| Compound | Space group | Case | Theory | Electron affinity [eV] |
|---|---|---|---|---|
| monoclinic BaSiGeO5(100) surface | C2/c, monoclinic | from the bulk band edges | ML-hybrid DFT (HSE06) | 2.14 |
| tetragonal Ge3P2Br8(100) surface | P-4n2, tetragonal | from the bulk band edges | ML-DFT (r2SCAN) | 3.86 |
| monoclinic Sr3Ta2O8(31-1) surface | C2/c, monoclinic | from the bulk band edges | ML-DFT (r2SCAN) | 1.05 |
| C14H10S5 | P-1 | (100) surface, from the bulk band edges | ML-r²SCAN+rVV10 | 3.21 |
| BaTe3 | P-421m | (100) surface, from the bulk band edges | ML-hybrid DFT (HSE06) | 4.23 |
| monoclinic Cd3Te2S(13-3) surface | Cc, monoclinic | from the bulk band edges | ML-hybrid DFT (HSE06) | 4.38 |
| monoclinic Sr2Cu(OH)6 (strontium hexahydroxocuprate(II)) | P21/c, monoclinic | (10-1) surface plane, from the bulk band edges | ML-DFT (r2SCAN) | 2.39 |
| TlYSe2 | R-3m | (10-14) surface, from the bulk band edges | ML-r²SCAN+rVV10 | 2.90 |